Na4TiSiP4O16 (P-3), copper in an interstitial position / an ML model of the study of a defect (r2SCAN, against HSE06's band edges) (remark: further charges may be stable) / ΔH_f of the defect at E_F = E_VBM + E_g/2 in its most favorable growth limit 0.7 eV
NaCeSiS4 (P2_1/m), sodium antisite on the sulfur site, under the most favorable growth conditions for the defect / ML-r2SCAN+rVV10 with HSE06 band edges (remark: further charges may be stable) / formation energy (E_F = E_g/2) 2.0 eV
GaAl3N4 (P-43m), La on N's site, in the growth that favours it most / ML-r2SCAN with HSE06 band edges (remark: further charges may be stable) / formation energy (E_F = E_g/2) 7.4 eV
GeSi3 (P-4m2), fluorine in an interstitial position / an ML model of the study of a defect (r2SCAN, against HSE06's band edges) (remark: further charges may be stable) / ΔH_f of the defect at E_F = E_VBM + E_g/2 in its most favorable growth limit 2.3 eV